Predictions of a model fitted to DFT for real and hypothetical materials (not calculations)

Silicon-site niobium in CdSiN₂ (Pna2₁, #33) was studied in ML-DFT-HSE06 (remark: further charges may be stable), where its (-1/0) CTL above the VBM equals 3.35 eV.
LaGaFe₃RhO₉ (P312, #149) was studied in ML-r2SCAN+U and HSE06, where its static dielectric constant equals 19.5.